Compound & Symmetry & Case & Functional & Remark & Result \\
\hline
(001) Eu$_{2}$YSc$_{12}$Ga$_{15}$ surface & Immm, #71 & - & ML-DFT-PBEsol & - & electron work function 3.11 eV \\
Cu$_{2}$HgIn$_{2}$S$_{5}$ & Cm, #8 & antimony substitutional on mercury (SbHg) & ML-r2SCAN with HSE06 band edges & further charges may be stable & (1+/0) charge transition level above the VBM 0.71 eV \\
CsSbSeS & P-1, #2 & - & ML-r2SCAN+rVV10 & - & effective mass of holes 3.15 m0 \\
amorphous indium silicon niobium oxide (In$_{0.55}$Si$_{0.36}$Nb$_{0.09}$O$_{1.77}$) & - & - & ML-DFT-r2SCAN & a learned potential made the glass & static relative permittivity ε$_{r}$ 11.5 \\
Hg0.5Zn0.5S0.3125Se0.6875/In0.875Ga0.125As on InAs(001) & - & - & ML-HSE06 + SOC & this method failed a lab check & CBO (In$_{0.875}$Ga$_{0.125}$As − Hg$_{0.5}$Zn$_{0.5}$S$_{0.3125}$Se$_{0.6875}$) -0.01 eV \\
(11-21) WC-type MoP surface & - & - & ML-r2SCAN+rVV10 & - & γ$_{surf}$ 2.58 J m⁻² \\
amorphous Si78B22 oxynitride with 30% N & - & - & ML-r2SCAN+rVV10 & a learned potential made the glass & density 2.36 g/cc \\
Zr$_{6}$NiSnC$_{2}$N$_{2}$ & P-3m1, #164 & - & ML-DFT-r2SCAN & - & predicted band gap 0.00 eV \\
MgSi$_{2}$C$_{2}$ & R-3m, #166 & - & ML-DFT-HSE06 & - & enthalpy of formation -0.04 eV/atom \\
LaPd$_{2}$Sn$_{2}$ & I4mm, #107 & - & ML-DFT-r2SCAN & - & plasma frequency ω$_{p}$ 4.92 eV \\
a-Lu$_{0.5}$Sr$_{0.5}$O$_{0.91}$N$_{0.23}$/InSb interface & - & - & ML-r2SCAN with hybrid band edges & a learned potential made the glass; this method failed a lab check & conduction band offset (CBO, Lu$_{0.5}$Sr$_{0.5}$O$_{0.91}$N$_{0.23}$ relative to InSb) 2.27 eV \\
SrSn$_{2}$Se$_{3}$ & Immm, #71 & - & ML-r2SCAN+rVV10 & - & incompressibility 50.4 GPa \\
CaMgSc$_{4}$O$_{8}$ & Pm, #6 & - & ML-r2SCAN+U & - & electron effective mass 1.11 m0 \\
BaSrCa2F8 & I4/mmm & (001) surface, from the bulk band edges & ML-DFT-r2SCAN & - & ionisation energy 7.32 eV \\
Ag$_{3}$TaTe$_{4}$ & I-42m, #121 & - & ML-r2SCAN and r2SCAN+rVV10 & - & optical permittivity ε$_{opt}$ 9.1 \\
a-SiO$_{2}$/(Sn,Ge)O$_{x}$/a-HfO$_{2}$ (Sn:Ge = 75:25 in the interlayer) & - & - & ML-DFT-r2SCAN & a learned potential made the glass; this method failed a lab check; the HfO2 is largely crystalline & threshold voltage shift ΔV$_{th}$ -0.036 V \\